Source of all values: a machine-learned model estimating the named method's output, not calculations or measurements. Some random noise has been added.

The ML-predicted HSE06 prediction for the interstitial trapping energy (energy before capture minus energy after, neutral charge states throughout) of the Zr interstitial added to the vacancy-centred N4V cluster in Ge is 2.8 eV.
The ML-predicted HSE06 data give the binding energy (separated minus paired, all defects neutral) for the nearest-neighbour configuration of Na at a site normally held by Ge and one Cd atom in place of a host Ge atom in Ge (Fd-3m) as 1.4 eV.
Question: For a complex of W occupying one Ge site and C occupying one Ge site at nearest-neighbour separation in SiGe, ordered as zinc blende (the real alloy is random), what is the neutral binding energy (referenced to the two isolated neutral defects, positive if pairing is favoured) in ML-predicted HSE06? Answer: 0.4 eV.
We report the ML-predicted HSE06 pair dissociation energy (energy needed to split the neutral pair into isolated neutral defects) for Hf on the Ge sublattice and an extra Zr atom between lattice sites on neighbouring sites in SiGe (F-43m) as 1.49 eV.
For a single B atom replacing Ge next to interstitial Sc in SiGe, ordered as zinc blende (the real alloy is random), the neutral binding energy (referenced to the two isolated neutral defects, positive if pairing is favoured) expected from ML-predicted HSE06 is 1.69 eV.
For Mo at an interstitial site trapped by the dopant-decorated vacancy AlV in germanium, the ML-predicted HSE06 interstitial detachment energy (cost of moving the added interstitial far from the cluster, all species neutral) is 2.26 eV.
Within ML-predicted HSE06, the complex binding energy (sum of the two neutral formation energies minus that of the neutral pair) for interstitial Pt and interstitial B side by side in SiGe, ordered as zinc blende (the real alloy is random) comes to 1.3 eV.
Our ML-predicted HSE06 estimate of the pair binding strength (energy by which the neutral pair lies below its separate neutral constituents) for a defect pair in Ge (Fd-3m) with substitutional Te on the Ge site next to the Al_i defect is 1.05 eV.
In ML-predicted HSE06, the pairwise binding energy associated with Ge containing the Hf_Ge substitutional defect and interstitial Cl as nearest neighbours (remark: all defects neutral) is 1.1 eV.
In ML-predicted HSE06, the sequential binding energy (energy with which the preformed neutral cluster holds one further neutral interstitial) associated with germanium containing interstitial Ru attached to the vacancy-dopant cluster Mg3V is 1.9 eV.
Checked the ML-predicted HSE06 total complex binding energy (summed formation energies of the neutral constituents minus that of the neutral cluster) for the vacancy-dopant cluster CBiV in silicon and got about 2.9 eV.
In the case of a defect pair in silicon with substitutional Cl on the Si site next to Y at a site normally held by Si (remark: all defects neutral), the defect-pair binding energy from ML-predicted HSE06 is about 3.19 eV.
For the first-neighbour pair formed by an extra S atom between lattice sites and the Al-on-Ge substitution in SiGe, ordered as zinc blende (the real alloy is random), we find the ML-predicted HSE06 defect binding energy (pair and separate parts all uncharged, positive means bound) to be 0.9 eV.
With exchange and correlation described by ML-predicted HSE06, the pair binding energy (neutral charge states, negative if unbound) for a complex of Cu at a site normally held by Ge and a single Be atom replacing Si at nearest-neighbour separation in SiGe is about 0.71 eV.
